Task: estimate the ML-r²SCAN result for CaRu2Pt3 [I4mm].
Answer: E_form -0.33 eV per atom

Task: estimate the ML-RPBE result for the (110) face of Sr3Ga5 [C2/c].
Answer: DFT-RPBE CO adsorption energy -0.65 eV

Task: estimate the ML-r²SCAN result for amorphous Si0.36Mg0.3Sr0.17Al0.17O1.445 (remark: a learned potential made the glass).
Answer: estimated band gap Eg including band-tail states 4.21 eV

Q: What does ML-r²SCAN give for Nb3GaCo12Ge2 [P4/mmm] (remark: without LO-TO splitting)?
A: The maximum zone-center phonon frequency (no LO-TO splitting) is 312 cm-1.

Q: What does ML-r²SCAN give for an amorphous SiO2–HfO2 dielectric stack incorporating a layer of Li–Zr–O with cation fractions of 50% Li and 50% Zr (remark: a learned potential made the glass; this method failed a lab check; the HfO2 is largely crystalline)?
A: The Vth change is -0.561 V.

Q: What does ML-r²SCAN+rVV10 with HSE06 band edges give for a film of orthorhombic ThSe2(001) on hexagonal GaN(0001)B, lattice match 2?
A: The VBM of ThSe2 relative to GaN is 1.32 eV.

Task: estimate the ML-r²SCAN+rVV10 with HSE06 band edges result for monolayer PdS2 supported on Co(10-10) (remark: this method failed a lab check).
Answer: n-type Schottky barrier height 0.88 eV

Q: What does ML-r²SCAN give for the (100) surface of TiCoRhGe [I-4m2]?
A: The specific surface energy is 1.93 J m⁻².

Q: What does ML-HSE06 give for amorphous As37Al37Ca26 oxide (remark: a learned potential made the glass)?
A: The estimated band gap Eg including band-tail states is 4.90 eV.

Task: estimate the ML model of a learned potential result for amorphous Si0.83Sr0.17O1.83.
Answer: density 2.61 g/cm3

Q: What does ML-HSE06 give for Sb on Ge's site in Cu2CdGeS4 [Pmn21] (remark: further charges may be stable)?
A: The E(0/1−) - E_VBM is 1.29 eV.

Q: What does ML-r²SCAN+U give for BaScCoMnO5 [Cm] (remark: without LO-TO splitting)?
A: The maximum zone-center phonon frequency (no LO-TO splitting) is 640 cm-1.

Q: What does ML-r²SCAN give for the Ba impurity in Ag at T = 600 K?
A: The grain boundary segregation free energy is -1.36 eV.

Q: What does ML-r²SCAN give for InOF [R-3]?
A: The effective hole mass is 5.6 m_e.

Task: estimate the ML-HSE06 result for a C vacancy (VC) in Be8SiC5 [I-4m2] (remark: further charges may be stable).
Answer: E(1+/0) - E_VBM 1.49 eV

Q: What does ML-r²SCAN give for GaY3C3 [P4/nmm]?
A: The E_form is -0.45 eV per atom.

Q: What does ML-r²SCAN give for the (010) face of V3Ru5 [Cmmm]?
A: The E_vac − EF is 4.59 eV.

Task: estimate the ML-DD-RSH-CAM result for Cr on the Sb site (CrSb) in SrSb2F12 [P-1] (remark: further charges may be stable).
Answer: E(0/1−) - E_VBM 4.72 eV

Q: What does ML-r²SCAN+rVV10 give for amorphous Sb4Te96 (remark: a learned potential made the glass)?
A: The formation energy is 0.12 eV per atom.

Q: What does ML-r²SCAN0 give for Rb6Ba2CaH4I8 [R-3]?
A: The estimated band-gap energy is 5.73 eV.

Q: What does ML-r²SCAN, quasi-harmonic to first order give for TiAgTeRh [P2/m]?
A: The average linear CTE at 300 K (r2SCAN) is 14.6 ppm/K.

Task: estimate the ML-r²SCAN result for the (11-23) face of Zr2Fe3As [P6_3/mmc].
Answer: specific surface energy 2.13 J m⁻²

Task: estimate the ML-HSE06 + spin-orbit coupling result for In0.375Ga0.625As0.8125Sb0.1875/InAs0.625P0.375 on ZnS0.375Te0.625(110) (remark: this method failed a lab check).
Answer: VBM of In0.375Ga0.625As0.8125Sb0.1875 relative to InAs0.625P0.375 0.24 eV

Q: What does an ML model of a learned potential give for amorphous Si0.42Sb0.08Te0.27Se0.23?
A: The density is 3.95 g/cm3.

Task: estimate the ML-r²SCAN result for Au2Bi3 [P4_1].
Answer: modulus of rigidity 13.9 GPa

Task: estimate the ML-HSE06, on the structure from r²SCAN+U result for Ba2BiWO6 [Fm-3m].
Answer: clamped-ion dielectric permittivity ε(∞) 5.53

Task: estimate the ML-r²SCAN+U on a learned potential's paths result for O migration by the vacancy mechanism in Eu3UO6 [R-3] (path: the easiest).
Answer: Em 1.11 eV

Task: estimate the ML-r²SCAN result for the (10-11) face of NaLu6Sn2N9 [P-31m].
Answer: E_vac − E_VBM 3.73 eV

Task: estimate the ML-r²SCAN+rVV10 with HSE06 band edges result for P on the Cr site (PCr) in CrO3 [Ama2] (remark: further charges may be stable).
Answer: E(1+/0) - E_VBM 1.36 eV

Task: estimate the ML-r²SCAN result for the (011) face of Ca3Pd2Cr9 [Immm].
Answer: E_vac − EF 3.17 eV

Task: estimate the ML-r²SCAN result for Li4MgGa2 [R-3m].
Answer: intraband plasma frequency 5.34 eV

Q: What does ML-r²SCAN+U give for the (310) surface of Mn2SnF6 [C2/m] (from the bulk band edges)?
A: The E_vac − E_VBM is 5.99 eV.